Formula & Space group & System & Functional & Remark & Result \\
\hline
amorphous La51Ta30Ti19 oxide & - & - & ML-r2SCAN+rVV10 & a learned potential made the glass & density 6.5 g/cm³ \\
hexagonal Al2Ga3Fe2Ni5Sn10 & #186 & - & ML-DFT (r2SCAN) & - & plasma frequency 2.6 eV \\
amorphous Se-Ga-Si (9 at.% Ga and 7 at.% Si, balance Se) & - & - & ML-r2SCAN+D3 & a learned potential made the glass & formation energy -0.1 eV/atom \\
crystalline MoTiC2 on amorphous HfSiO4 & - & - & ML-DFT (r2SCAN) & a learned potential made the glass; this method failed a lab check & effective work function 4.5 eV \\
rhombohedral antimony (Sb) & #166 & Pd at infinite dilution & ML-r2SCAN+rVV10 & - & heat of solution from its element 0.1 eV \\
IrGa on an O-terminated diamond(111) substrate & - & - & ML-r2SCAN with HSE06 band edges & this method failed a lab check & electron barrier 4.1 eV \\
rock salt-type TaC(110)/Be(0001) interface & - & - & ML-r2SCAN+rVV10 & this method failed a lab check & work of separation 3.8 J/m² \\
amorphous zinc indium gallium magnesium oxide (Zn0.68In0.15Ga0.1Mg0.07O1.125) & - & - & ML-DFT (r2SCAN) & a learned potential made the glass & static dielectric constant 13 \\
ZnGeSO6 & Cc & - & ML-r2SCAN, quasi-harmonic to first order & - & mean linear thermal expansion at 300 K by r2SCAN 7 10⁻⁶/K \\
tetragonal ZnMnO2 (zinc manganese oxide) & #122 & (110) slab & ML-DFT (r2SCAN) & - & surface energy 1.2 J/m2 \\
orthorhombic Zr-Ga-Mo compound ZrGaMo(112) surface & #74 & - & ML-DFT (r2SCAN) & - & surface energy 2.1 J/m2 \\
amorphous zirconium tungsten oxide (Zr0.51W0.49O2.49) & - & - & ML-r2SCAN with HSE06's shift & a learned potential made the glass; this method failed a lab check & predicted Tauc gap 4.2 eV \\
Ru(Zn) alloy at 500 K & - & - & ML-DFT (r2SCAN) & - & free energy of segregation to grain boundaries -0.5 eV \\
amorphous Si49La36Zr15 oxide & - & - & ML-r2SCAN with HSE06's shift & a learned potential made the glass; this method failed a lab check & predicted Tauc gap 5.9 eV \\
Cs3FrK2As2 & P3m1 & - & ML-r2SCAN+rVV10 & - & predicted band gap 0.3 eV \\
rhombohedral Li28Y7Mg7BiP26(0001) surface & #160 & from the bulk band edges & ML-r2SCAN+rVV10 & - & ionization energy 3.3 eV \\
triclinic GaCO3 & #1 & - & ML-hybrid DFT (HSE06) & - & predicted band gap 4.9 eV \\
Cu3TaTe4 & P3m1 & (10-12) surface & ML-r2SCAN+rVV10 & - & surface energy 0.5 J/m2 \\
cubic La3YCr4O16 (lanthanum yttrium chromium oxide) & #225 & - & ML-r2SCAN+U & - & bulk modulus 127 GPa \\
amorphous lanthanum titanium germanium niobium oxide (La0.49Ti0.23Ge0.14Nb0.14O1.825) & - & - & ML-r2SCAN with HSE06's shift & a learned potential made the glass; this method failed a lab check & predicted Tauc gap 4.6 eV \\
hexagonal BeBON & #187 & - & ML-r2SCAN+rVV10 & - & predicted band gap 5.3 eV \\
Cu3NbSe4 & I-42m & - & ML-DFT (r2SCAN) & - & electronic permittivity by r2SCAN 10 \\
tetragonal bismuth pyrostannate (Bi2Sn2O7) & #92 & (001) slab & ML-DFT (r2SCAN) & - & ionization energy 5.6 eV \\
monoclinic Sr2Cu2HfS5 (strontium copper hafnium sulfide) & #12 & (31-1) slab, from the bulk band edges & ML-hybrid DFT (HSE06) & - & ionization energy 4.6 eV \\